Estimated by a model fitted to DFT

P4/nmm PaAs2(001)/R-3 NaBiO3(0001) / estimated r2SCAN+rVV10 (remark: this method failed a lab check: work of separation) / separation work 4.6 J/m²